Approximate values: calculated results with some random noise added.

For the binding energy for neutral pair from neutral constituents (> 0 is attractive) for a complex of an In-for-Ga substitution and a H interstitial in hexagonal gallium mononitride, the approximate HSE06 hybrid DFT value is about 0.9 eV.
The approximate r²SCAN (VASP, on a learned potential's structure, coarse mesh) GB segregation energy E_seg per defect for the W Σ3(112) GB with interstitial H (site 3) and substitutional P (small-volume site) is about -0.7 eV.
The binding energy for neutral pair from neutral constituents (> 0 is attractive) that approximate HSE06 hybrid DFT assigns to a complex of an O-for-N substitution and a Si-on-N antisite defect in β-trisilicon tetranitride (remark: the host may rearrange around O_N(0)) is about 2.1 eV.
The metastable (0/1+) level relative to the valence band maximum obtained with approximate r2SCAN meta-GGA for a complex of a Si-for-Sc substitution and a Si-for-Sc substitution in C-type scandium sesquioxide is about 3.92 eV.
We report the approximate HSE06 hybrid DFT binding energy for neutral pair from neutral constituents (> 0 is attractive) for a complex of a Mg-for-B substitution and a missing N atom in zinc-blende boron nitride (remark: v_N can rearrange into a lower defect) as about 7.24 eV.
In approximate r2SCAN meta-GGA, the segregation energy from bulk AlN associated with bismuth substituted for nitrogen at the interface of AlN grown on GaN(0001) (2.85 × 10¹⁴ atoms per square centimeter) is -2.06 eV.
The segregation energy from bulk Si0.5Ge0.5 that approximate r2SCAN meta-GGA assigns to Tl in place of Ge or Si at the interface of Si0.5Ge0.5 on Si(111) (0.65×10¹⁴ per cm²) (remark: the alloy is an ordered stand-in) is 0.11 eV.
Using approximate r2SCAN meta-GGA, we find that the work of separation with slabs frozen at the interface geometry for crystalline TiZrN2 on amorphous ZrO2 with 2 O/nm² between them (remark: a learned potential made the glass) is about 3.59 J/m².
The approximate HSE06 hybrid DFT result for the metastable (2-/1-) level relative to the valence band maximum of a complex of a Na-for-Ca substitution and a H interstitial in CaF2 (calcium difluoride) (Fm-3m, #225) is about 5.8 eV.
We report the approximate r2SCAN meta-GGA segregation energy from bulk Si0.5Ge0.5 for O as an interstitial at the interface of Si0.5Ge0.5 on Si(001) (0.84×10¹⁴ per cm²) (remark: the alloy is an ordered stand-in) as 0.1 eV.
We consider indium monoselenide monolayer supported on tantalum disulfide, for which the approximate r²SCAN+rVV10 unrelaxed interfacial cleavage energy is 0.01 J/m².
The predicted (2+/3+) level relative to the valence band maximum for a complex of a Mn-for-Ga substitution and a missing N atom in wurtzite gallium mononitride, using approximate HSE06 hybrid DFT, is 0.44 eV.
If you need the binding energy for F_O[1-] + v_Si[2-] ⇌ (F_O–v_Si)[3-] (> 0 is attractive) for a complex of a F-for-O substitution and a missing Si atom in sinoite (disilicon dinitride oxide) (remark: F_O–v_Si(-3) may not be converged; the host may rearrange around v_Si(-2); v_Si can rearrange into a lower defect), approximate HSE06 hybrid DFT gives about 5.3 eV.
